These calculated values have been blurred a little, so none is exact.

At the approximate r2SCAN level, the dopant energy at the interface relative to that in bulk GaAs for Zn_Al or Zn_Ga at the AlAs/GaAs(001) interface (0.78×10¹⁴ per cm²) is 0.05 eV.
Our approximate r2SCAN+rVV10 estimate of the work of interfacial separation for Co2Al9 (001) covered by LaMg (100) is about 2.41 J/m^2.
What does approximate HSE06 give for the binding energy of the complex (neutral pair from neutral constituents, positive = bound) of C on the N site adjacent to a N-on-O antisite in Si2N2O (Cmc2_1)? about 0.82 eV.
With approximate r2SCAN, the metastable (3+/2+) defect level above the top of the valence band for N on O's site next to Ti on Hf's site in HfO2 (Pca21) is about 1.36 eV.
In the case of substitutional B adjacent to F at an interstitial site in Ge, the (0/2-) defect level above the top of the valence band from approximate r2SCAN is 0.63 eV.
Approximate r2SCAN (VASP, relaxed, k points: 4, spin orbit: False) predicts the segregation energy ΔE_seg vs. bulk for substitutional Sn on Si site 1 (3 Ti and 3 Si neighbors) in layer 1 of the a-Ti0.50Si0.50/Si interface (sample 7) to be about -0.18 eV.
Within approximate r2SCAN+rVV10 with HSE06 band edges, the ΔE_c (top layer relative to the bottom layer) for the PbI2/BiITe vdW heterojunction comes to about 0.14 eV.
What does approximate HSE06 give for the binding energy of the complex (neutral pair from neutral constituents, positive = bound) of substitutional Ge adjacent to substitutional In in Si (remark: Ge_Si–In_Si(0) may not be converged)? about 0.30 eV.
The approximate HSE06 data give the binding energy of the complex (neutral pair from neutral constituents, positive = bound) for Al on the Sn site adjacent to an O vacancy in rutile SnO2 (P4_2/mnm) as 2.34 eV.
If you need the metastable (6+/5+) defect level above the top of the valence band for N on the O site adjacent to Ta on the Hf site in ferroelectric orthorhombic HfO2 (remark: the host may rearrange around N_O–Ta_Hf(+6); N_O–Ta_Hf(+6) may not be converged), approximate r2SCAN gives about 0.26 eV.
For Se replacing Ge or Si at the interface between Ge and the Si(001) substrate (1.69×10¹⁴ per cm²), the partitioning energy (bulk Ge minus bulk Si) at the approximate HSE06 level of theory is about 0.17 eV.
Approximate HSE06 metastable (0/1-) defect level below the bottom of the conduction band for La on Hf's site next to N on O's site in HfZrO4 (Pc, an ordered alloy): 3.23 eV.
Within the approximate r2SCAN+rVV10 approximation, the work of interfacial separation for GaSb (110) covered by ZnGa2O4 (110) takes the value 1.04 J/m^2.
The approximate HSE06 functional places the binding energy of the complex ((F_O–Sn_Ga)⁰ formed from F_O¹⁺ + Sn_Ga¹⁺ + 2 e⁻, positive = bound) for F on the O site adjacent to Sn on the Ga site in InGaZnO4 (P2/m, an ordered alloy) at about 0.1 eV.
